Machine-learning estimates, not calculations

According to estimated r2SCAN+rVV10, a hexagonal Ni₃N(0001)/tetragonal NbP(103) junction has a work of separation W_sep of 4.1 J/m².

According to estimated r2SCAN+rVV10, the CuZn(110)–Ca-terminated CaZrO₃(010) interface (remark: this method failed a lab check: a work of adhesion's change between two substrates) has a work of separation W_sep of 1 J/m².

According to estimated r2SCAN+rVV10, I41md NbP(001) on Pnma SrCO3(101) (remark: this method failed a lab check: work of separation) has a work of separation W_sep of 0.9 J/m².

At the estimated r2SCAN+rVV10 level, a cubic YAg(111)/orthorhombic V₃B₄(110) junction shows a work of separation W_sep of 3 J/m².

At the estimated r2SCAN+rVV10 level, P-6m2 NbN(10-12) on I4mm Pb2ZrTiO6(110) [perovskite (100)] (remark: this method failed a lab check: work of separation) shows a work of separation W_sep of 3.2 J/m².

At the estimated r2SCAN+rVV10 level, an orthorhombic Pd₂B(010)/monoclinic Nb₆C₅(111̄) junction shows a work of separation W_sep of 2.9 J/m².

According to estimated r2SCAN+rVV10, a tetragonal AgAlTe₂(110)/cubic ZrCoBi(110) junction has a work of separation W_sep of 1.7 J/m².

At the estimated r2SCAN+rVV10 level, a tetragonal Ti₂N(110)/hexagonal Hf₂S(0001) junction shows a work of separation W_sep of 3.7 J/m².

At the estimated r2SCAN+rVV10 level, a rhombohedral Y₂C(0001)/hexagonal NbAu₂(101̄0) junction shows a work of separation W_sep of 3.5 J/m².

At the estimated r2SCAN+rVV10 level, a cubic GeTe(110)/cubic IrAs₃(110) junction shows a work of separation W_sep of 1.3 J/m².

At the estimated r2SCAN+rVV10 level, a hexagonal Co(0001)/cubic GaSb(111)B junction (remark: this method failed a lab check: work of separation) shows a work of separation W_sep of 2.4 J/m².

At the estimated r2SCAN+rVV10 level, a rhombohedral PtCoO₂(0001)/hexagonal Si₃N₄(0001) junction (remark: this method failed a lab check: work of separation) shows a work of separation W_sep of 4.9 J/m².

According to estimated r2SCAN+rVV10, an orthorhombic BiTi₈O₇(010)/monoclinic HfSe₃(101) junction (remark: this method failed a lab check: work of separation) has a work of separation W_sep of 0.7 J/m².

According to estimated r2SCAN+rVV10, a hexagonal Pt₂Si₃(0001)/rhombohedral Ni₃S₂(101̄1) junction has a work of separation W_sep of 1.6 J/m².

At the estimated r2SCAN+rVV10 level, an orthorhombic LaFeO₃(100)/trigonal Si₃N₄(101̄0) junction shows a work of separation W_sep of 4.1 J/m².

According to estimated r2SCAN+rVV10, a tetragonal K₂UO₄(001)/tetragonal CaHCl(001) junction has a work of separation W_sep of 0.2 J/m².

At the estimated r2SCAN+rVV10 level, an orthorhombic BaPbO₃(121)/hexagonal Al₅C₃N(0001) junction shows a work of separation W_sep of 1.5 J/m².

According to estimated r2SCAN+rVV10, a cubic Nb₃Te(111)/monoclinic Hf₂Te(100) junction has a work of separation W_sep of 2.3 J/m².

At the estimated r2SCAN+rVV10 level, Im-3m Nb(110) on I4/mmm TiAl3(112) shows a work of separation W_sep of 3.7 J/m².

According to estimated r2SCAN+rVV10, a trigonal Ag₂F(101̄0)/cubic Li₂S(110) junction (remark: this method failed a lab check: work of separation) has a work of separation W_sep of 1.4 J/m².

At the estimated r2SCAN+rVV10 level, a hexagonal AlTi₄N₃(0001)/cubic YSb(100) junction shows a work of separation W_sep of 2.5 J/m².

At the estimated r2SCAN+rVV10 level, a tetragonal AgGaS₂(101)/cubic ZnGa₂O₄(100) junction shows a work of separation W_sep of 1.3 J/m².

According to estimated r2SCAN+rVV10, Fm-3m KCl(110) on Pnma BeAl2O4(010) has a work of separation W_sep of 0.5 J/m².

According to estimated r2SCAN+rVV10, a TaN(101̄0) [P6̄2m]/tetragonal Gd₂BiO₂(001) junction has a work of separation W_sep of 3.2 J/m².

According to estimated r2SCAN+rVV10, the Ni(001)–Ti₂N(111) interface (remark: this method has passed no lab check, and failed one on pairs that react) has a work of separation W_sep of 4 J/m².

According to estimated r2SCAN+rVV10, P4/nmm LaCuOSe(100) on F-43m AlAs(110) has a work of separation W_sep of 0.7 J/m².

According to estimated r2SCAN+rVV10, a GaSe(0001) [P6₃/mmc]/orthorhombic Sr₂SnS₄(010) junction has a work of separation W_sep of 0.2 J/m².

At the estimated r2SCAN+rVV10 level, Pm-3m YbIn(110) on R-3m Bi2Te2S(0001) (remark: this method failed a lab check: work of separation) shows a work of separation W_sep of 0.9 J/m².

At the estimated r2SCAN+rVV10 level, a cubic Ca₃PN(100)/orthorhombic SrCaSi(100) junction shows a work of separation W_sep of 1.4 J/m².

According to estimated r2SCAN+rVV10, a cubic CoSi(110)/tetragonal Hf₃Te₂(001) junction has a work of separation W_sep of 0.5 J/m².

According to estimated r2SCAN+rVV10, Pnnm CuSe2(101) on P63/mmc Ti2AlC(0001) has a work of separation W_sep of 4.5 J/m².

At the estimated r2SCAN+rVV10 level, Fm-3m Cu(100) on F-43m BeS(100) (remark: this method failed a lab check: work of separation) shows a work of separation W_sep of 1.4 J/m².